Within ML-r2SCAN+rVV10, a GeSb2Te4(0001)/LiZnP(110) junction (remark: this method failed a lab check) is found to have a work of separation (WoS) of 0.39 J/m².

Within ML-r2SCAN+rVV10, a KF(100)/Sr2ZrO4(10-1) [P21/c] junction (remark: this method failed a lab check) is found to have a work of separation (WoS) of 0.61 J/m².

Within ML-r2SCAN+rVV10, a PtCoO2(0001)/LaTaO4(100) junction (remark: this method failed a lab check) is found to have a work of separation (WoS) of 2.07 J/m².

a Ba2NF(10-14)/CaCN2(01-12) junction was studied in ML-r2SCAN+rVV10 (remark: this method failed a lab check), where its work of separation (WoS) equals 0.61 J/m².

Within ML-r2SCAN+rVV10, an Al(100)/RuB2(110) junction (remark: this method failed a lab check) is found to have a work of separation (WoS) of 2.86 J/m².

an InGaO3(0001)/PdCoO2(0001) junction was studied in ML-r2SCAN+rVV10 (remark: this method failed a lab check), where its work of separation (WoS) equals 2.62 J/m².

Within ML-r2SCAN+rVV10, a RuO2(100)/BaMoO4(101) junction, lattice match 2 (remark: this method failed a lab check) is found to have a work of separation (WoS) of 0.50 J/m².

Within ML-r2SCAN+rVV10, a TiH2(101)/ScF3(100) junction (remark: this method failed a lab check) is found to have a work of separation (WoS) of 0.64 J/m².